| crystal | symmetry | theory | highest phonon frequency [cm-1] |
|---|---|---|---|
| SrSn₂O₅ (strontium tin oxide) | Cmcm | ML-r²SCAN | 764 |
| Sr₂Ni₂PaS₅ (strontium nickel protactinium sulfide) | C2/m | ML-r²SCAN | 348 |
| Ag3TaTe2Se2 | Cmm2 | ML-r²SCAN+rVV10 | 254 |
| SrH₆S₄O₁₆ | P1̄ | ML-r²SCAN+rVV10 | 3340 |
| Sr₂₅Te₄As₁₀Se₆ | C2/m | ML-r²SCAN+rVV10 | 211 |
| CoNdCl₃O₇ | P1̄ | ML-r²SCAN | 986 |
| Mn₃As (manganese arsenide) | Cmcm | ML-r²SCAN | 267 |
| Na₃GaO₃ (sodium gallium oxide) | C2/m | ML-r²SCAN | 718 |
| AlSbO4 | Pbcn | ML-r²SCAN+U | 848 |
| HgSbBrF3 | Pbca | ML-r²SCAN | 554 |
| ScInN₂ (scandium indium nitride) | C2/m | ML-r²SCAN | 665 |
| Ti₄GeC₃ MAX phase | - | ML-r²SCAN | 716 |
| Ag₂In₂SnS₆ (silver indium tin sulfide) | C2/m | ML-r²SCAN+rVV10 | 331 |
| BeScAlS₄ (beryllium scandium aluminum sulfide) | Imma | ML-r²SCAN | 565 |
| Y8Ta7In3O34 | C2/c | ML-r²SCAN | 845 |
| NiWMoO₆ (nickel tungsten molybdenum oxide) | Pc | ML-r²SCAN+U | 852 |
| SiAgMo₂WO₁₀ | Pc | ML-r²SCAN+U | 961 |
| Ti3Co5WC | Cmcm | ML-r²SCAN | 637 |
| Ba₃ScRu₂O₉ (barium scandium ruthenium oxide) | P6₃/mmc | ML-r²SCAN | 776 |
| InPSe₂S₂ | P1 | ML-r²SCAN+rVV10 | 548 |
| Ti4V3Zn7Fe3O25 | C2/c | ML-r²SCAN+U | 778 |
| CoGe | P6/mmm | ML-r²SCAN | 356 |
| pyrochlore Pb₂Sb₂O₇ | - | ML-r²SCAN | 734 |
| MgLi₂GeTe₄ | I4̄2m | ML-r²SCAN+rVV10 | 348 |